Estimated by a model fitted to DFT

- theta-aluminum oxide (#12), complex of Li in an interstitial position and substitutional C on the O site: surrogate hybrid DFT (HSE06) (remark: shallow levels aren't counted) transition level above valence band (0/-1) 4.17 eV
- wurtzite gallium nitride (#186), complex of substitutional S on the N site and substitutional Hf on the Ga site: ML-estimated hybrid DFT (HSE06) binding energy (positive if they attract) (between neutral defects) -0.75 eV
- IGZO (InGaZnO4) (#10), complex of Na in an interstitial position and Zn on the Ga site, modeled as an ordered alloy: ML-estimated hybrid DFT (HSE06) binding energy (positive if they attract) (Zn_Ga(-1) + Na_i(+1) → Zn_Ga–Na_i(0)) 0.56 eV
- tetragonal zirconium dioxide (#137), Sn(i) migration, charge state +4: ML-DFT (r2SCAN) migration barrier 2.58 eV
- c-boron nitride, complex of a N vacancy and substitutional La on the B site: estimated hybrid DFT (HSE06) binding energy (positive if they attract) (Fermi level at mid-gap) 3.25 eV
- HfSiO4 (I41/amd), Mn migration by the interstitial mechanism, zircon-type, charge 0: estimated hybrid DFT (HSE06) migration barrier 0.56 eV
- alpha-germanium, complex of Cl in an interstitial position and substitutional Pt: ML-estimated hybrid DFT (HSE06) (remark: shallow levels aren't counted) transition level above valence band (0/-1) 0.44 eV
- beta-gallium(III) oxide, complex of C in an interstitial position and substitutional Ge on the Ga site: surrogate hybrid DFT (HSE06) binding energy (positive if they attract) (Ge_Ga(+1) + C_i(+2) → Ge_Ga–C_i(+3)) -0.69 eV
- polar orthorhombic hafnia (#29), vacancy-assisted diffusion of substitutional Fe on Hf sites, charge state 0: ML-predicted DFT (r2SCAN) migration barrier 2.67 eV
- hexagonal La2O3 (P-3m1), interstitial Cu next to interstitial Li: estimated hybrid DFT (HSE06) (remark: shallow levels aren't counted) transition level above valence band (+2/0) 4.35 eV
- ordered zinc-blende InGaAs2 (#115), W(i) migration, charge state +1: ML-predicted DFT (r2SCAN) migration barrier 0.85 eV
- zinc-blende gallium phosphide (#216), Se(i) migration, charge state +1: ML-predicted DFT (r2SCAN) migration barrier 1.18 eV